Learned estimates of DFT results for materials that may not exist

formula  space group  method  remark  result
amorphous Ta63Mg37 oxide  -  ML-r²SCAN with HSE06's shift  a learned potential made the glass; this method failed a lab check  predicted E_Tauc 4.9 eV
BaNbGe2  P63/mmc  ML-r²SCAN  -  G 36 GPa